Estimated by a model fitted to DFT

ML-predicted r2SCAN run on SiC in P63mc, W atom at an interstitial site [+2], 4H finished: migration barrier = 2.8 eV